Estimates, from a fitted model

Columns: ML-estimated bandgap [eV]; ML-estimated shear modulus [gigapascals]
BaNdAgTe2.99Se0.01: 1.46, 19.8
Cu0.87Ag0.13In5S8: 1.36, 24.1
Nd1.2Tb0.8Hf2O7 [Fd-3m]: 4.91, 92
NiIr5Ge17Al2.4O13.6: 1.33, 55
TbV0.95Te0.05O4: 3.52, 51
As8Be2Cd3MgSi3: 1.53, 36.2
Y0.4Tb0.6Ni0.96Sb: 0.13, 56
Mg4NaP3: 1.98, 29.0
LiNb0.7Ta0.3O3: 3.91, 68
K2Cd1.7Zn0.3Te3: 2.13, 10.2
Ba2MoO5: 3.48, 34.3
BrNb3O7: 2.86, 43.0
Ho2Pd2O5: 1.84, 68
Gd4O6Se6Ti3: 0.52, 37.4
Ti0.85Ge0.15O2: 3.14, 84
BGeS4Sb: 2.27, 13.7